Estimated by a model fitted to DFT

{"compound": "monoclinic zirconia", "system": "I_O–Ta_Zr center", "method": "estimated HSE06", "pair binding energy for I_O¹⁻ + Ta_Zr⁰ + e⁻ -> (I_O–Ta_Zr)²⁻ (isolated defects minus complex) [eV]": 0.66}
{"compound": "wurtzite AlN", "space_group": "P63mc", "system": "W on Al's site next to Y on Al's site", "method": "surrogate HSE06", "pair binding energy for n-type limit, E_F = E_c (isolated defects minus complex) [eV]": 0.5}
{"compound": "rutile SnO2", "space_group": "P42/mnm", "system": "Mg on Sn's site next to interstitial C", "method": "ML-estimated HSE06", "pair binding energy for Mg_Sn²⁻ + Cᵢ⁴⁺ -> (Mg_Sn–Cᵢ)²⁺ (isolated defects minus complex) [eV]": 4.93}
{"compound": "monoclinic hafnium oxide", "system": "Fe_Hf–P_Hf center", "method": "ML-HSE06", "pair binding energy for Fe_Hf¹⁻ + P_Hf¹⁺ -> (Fe_Hf–P_Hf)⁰ (isolated defects minus complex) [eV]": 0.46}
{"compound": "rocksalt titanium carbide", "space_group": "Fm3̄m", "system": "migration of the Nb_C–v_C pair", "method": "ML-r2SCAN", "migration barrier [eV]": 4.84}
{"compound": "α-quartz GeO2", "space_group": "P3121", "system": "Mo on Ge's site next to P on Ge's site", "method": "ML-HSE06", "remark": "shallow levels aren't counted", "trap level E_t − E_v (2+/1+) [eV]": 2.42}
{"compound": "cubic yttrium oxide", "space_group": "Ia3̄", "system": "N_O–Mnᵢ center", "method": "ML-estimated HSE06", "remark": "shallow levels aren't counted", "trap level E_t − E_v (0/1-) [eV]": 4.3}
{"compound": "bixbyite indium oxide", "space_group": "Ia3̄", "system": "migration of the N_O–v_O pair, singly negative", "method": "ML-predicted r2SCAN", "migration barrier [eV]": 2.38}
{"compound": "cubic gallium arsenide", "system": "Cd_Ga–Clᵢ center", "method": "estimated HSE06", "remark": "shallow levels aren't counted", "trap level E_t − E_v (0/1-) [eV]": 1.03}
{"compound": "low quartz (silica)", "system": "Fᵢ–Oᵢ center", "method": "surrogate HSE06", "remark": "shallow levels aren't counted", "trap level E_t − E_v (0/1-) [eV]": 3.04}
{"compound": "4H-SiC", "space_group": "P63mc", "system": "Ag on Si's site next to Cu on C's site", "method": "estimated HSE06", "pair binding energy for Ag_Si⁰ + Cu_C⁰ -> (Ag_Si–Cu_C)⁰ (isolated defects minus complex) [eV]": 2.3}
{"compound": "Al2O3", "space_group": "R-3c", "system": "Cu migration by the vacancy mechanism, corundum, on Al's site, paired with a vacancy of Al, charge -5", "method": "ML-HSE06", "migration barrier [eV]": 2.2}